Neural-network predictions for known or invented materials (not calculations)

With ML-r²SCAN+rVV10, we obtain for monoclinic As2Bi3SY6 (C2/m) a solar absorptance of an opaque sample of 62.8 %.
With ML-r²SCAN, we obtain for cubic MgPtRuZr (F-43m) a solar absorptance of an opaque sample of 41.7 %.
With ML-r²SCAN+rVV10, we obtain for trigonal Ca2Nb3S3Te5V2 (P3m1) a solar absorptance of an opaque sample of 61.8 %.
With ML-r²SCAN, we obtain for tetragonal AgAuIr2 (P4/mmm) a solar absorptance of an opaque sample of 27.1 %.
With ML-r²SCAN, we obtain for Mg9Zr4In6Ga3Sb6 (P3m1) a solar absorptance of an opaque sample of 44.8 %.
Calculations on monoclinic As2Au3Pd2 (C2/m) with ML-r²SCAN yield a solar absorptance of an opaque sample of 37.4 %.
Calculations on orthorhombic Au3Ir3Mn6V4 (Pmmm) with ML-r²SCAN yield a solar absorptance of an opaque sample of 41.5 %.
Calculations on trigonal PdPt2Se6 (P-31m) with ML-r²SCAN+rVV10 yield a solar absorptance of an opaque sample of 46.1 %.
With ML-r²SCAN, we obtain for tetragonal CaP3Rh4 (P4/mmm) a solar absorptance of an opaque sample of 45.7 %.
Calculations on tetragonal AlBe3Co2 (P4/mmm) with ML-r²SCAN yield a solar absorptance of an opaque sample of 44.3 %.
With ML-r²SCAN, we obtain for tetragonal BaNi2Zn2 (I4/mmm) a solar absorptance of an opaque sample of 39.4 %.
With ML-r²SCAN, we obtain for Sr2La2O (C2/m) a solar absorptance of an opaque sample of 44.0 %.
With ML-r²SCAN, we obtain for orthorhombic Cu6LaZn5 (Cmmm) a solar absorptance of an opaque sample of 28.1 %.
With ML-r²SCAN+rVV10, we obtain for orthorhombic BiPdY3 (Pmn21) a solar absorptance of an opaque sample of 51.3 %.
Calculations on RhCuSi (P4/nmm) with ML-r²SCAN yield a solar absorptance of an opaque sample of 46.6 %.
Calculations on tetragonal Bi3O5Sb2Ti20 (I41md) with ML-r²SCAN yield a solar absorptance of an opaque sample of 45.5 %.